Surrogate-model predictions

monoclinic ZrO2, first-neighbour pair formed by Hf occupying one Zr site and the Zr interstitial by ML-predicted HSE06 → association energy for Hf_Zr(0) + Zr_i(+3) → Hf_Zr–Zr_i(+3) 0.13 eV
sapphire (Al2O3), Ta_Al-V_Al pair by ML-HSE06 → stabilization energy of the pair in Ta_Al(+2) + v_Al(0) → Ta_Al–v_Al(+2) 1.06 eV
wurtzite AlN in P63mc, Mn_Al-Zn_Al pair by surrogate HSE06 → complex binding energy for total charge -2 -0.53 eV
ferroelectric orthorhombic HfO2, sulfur replacing an oxygen atom next to scandium at a hafnium site by ML-estimated HSE06 → binding energy (positive if they attract) (between neutral defects) 1.34 eV
cubic diamond (C), F on C's site next to interstitial H by ML-predicted HSE06 (remark: shallow levels aren't counted) → ε(0/-1) referenced to the valence band edge 3.79 eV
c-Si, Si interstitial adjacent to a single K interstitial by ML-estimated HSE06 (remark: shallow levels aren't counted) → thermodynamic 0/-1 level above the valence band 1 eV
ceria (CeO2), Al_Ce-C_O complex by ML-predicted HSE06 → pair binding energy (Al_Ce(-1) + C_O(+4) → Al_Ce–C_O(+3)) 2.73 eV
zinc-blende SiGe, substitutional P on the Si site paired with the vanadium interstitial, an ordered alloy by estimated HSE06 → complex binding energy for p-type limit, EF = Ev (energy released on pairing) -0.48 eV